ML estimates for real and hypothetical materials (not simulated directly)

## Zn4CaBa3 in P-3m1, no. 164
ML-DFT-r2SCAN results
electron-phonon resistivity at 300 K: 78 micro-ohm cm

## AgCo2 in Cmcm, no. 63
ML-DFT-PBEsol results
electron-phonon resistivity at 300 K: 3.98 micro-ohm cm

## SnCu3Mn4 in R-3m, no. 166
ML-DFT-r2SCAN results
electron-phonon resistivity at 300 K: 31.2 micro-ohm cm

## Y3Sn9H2Pd5 in C2, no. 5
ML-DFT-r2SCAN results
electron-phonon resistivity at 300 K: 58 micro-ohm cm

## La14Pb3Se6S4 in I-42m
ML-DFT-r2SCAN results
electron-phonon resistivity at 300 K: 81 micro-ohm cm

## V2AsGe in P63/mmc
ML-DFT-PBEsol results
electron-phonon resistivity at 300 K: 57 micro-ohm cm

## NiPrLaN2 in Pnma, no. 62
ML-DFT-PBEsol results
electron-phonon resistivity at 300 K: 71 micro-ohm cm

## LuGe4Pd8 in P4/mbm, no. 127
ML-DFT-PBEsol results
electron-phonon resistivity at 300 K: 41.8 micro-ohm cm

## tantalum iridium telluride (TaIrTe4) in Cm, no. 8
ML-DFT-r2SCAN results
electron-phonon resistivity at 300 K: 114 micro-ohm cm

## Sc6CBi2 in Fm-3m
ML-DFT-r2SCAN results
electron-phonon resistivity at 300 K: 83 micro-ohm cm

## Cr6CN2 in P-31m
ML-DFT-r2SCAN results
electron-phonon resistivity at 300 K: 78 micro-ohm cm

## CoFe6Ge in P4/mmm, no. 123
ML-DFT-PBEsol results
electron-phonon resistivity at 300 K: 13.1 micro-ohm cm